Surrogate-model predictions

[ML-HSE06] α-quartz GeO2 [P3121], nearest-neighbour configuration of the Mg_Ge substitutional defect and a single La atom replacing Ge: binding energy for all-neutral constituents = 2.36 eV
[ML-estimated HSE06] polar orthorhombic HfO2 [Pca21], C_O-In_Hf pair: binding energy for C_O(0) + In_Hf(-1) → C_O–In_Hf(-1) = 0.42 eV
[surrogate HSE06] zinc-blende InP, V_In vacancy beside Ga substituting for P: stabilization energy of the pair in Ga_P(+2) + v_In(0) → Ga_P–v_In(+2) = 3.56 eV
[ML-predicted HSE06] wurtzite ZnO, Ag substituting for Zn next to Lu on the Zn site: binding energy (positive if they attract) (between neutral defects) = 1.95 eV